Approximate values from a learned model.

formula, space group, method, remark, estimated blueshift of the absorption onset from the bandgap [eV]
RbLiPuCl6, P-31c, ML-r²SCAN+rVV10 shifted to the HSE06 gap, -, 0.096
rhombohedral RbNaTlSb, R3m, ML-r²SCAN shifted to the HSE06 gap + SOC, -, 0.203
triclinic Tm2Cr2Fe2Ni5Te2O20, P-1, ML-r²SCAN+U shifted to the HSE06 gap, 4f levels left out, 0.150
monoclinic MnFe2AsO4, C2/c, ML-r²SCAN+U shifted to the HSE06 gap, -, 0.346
monoclinic CsAuSiSe3, C2/m, ML-r²SCAN+rVV10 shifted to the HSE06 gap, -, 0.497
rhombohedral Tl2MnO2, R-3m, ML-r²SCAN+rVV10 shifted to the HSE06 gap, -, 0.574
triclinic C32H26N2O12, P-1, ML-r²SCAN+rVV10 shifted to the HSE06 gap, -, 0.049
Al(NO3)3·6H2O, C2/c, ML-r²SCAN+rVV10 shifted to the HSE06 gap, -, 0.165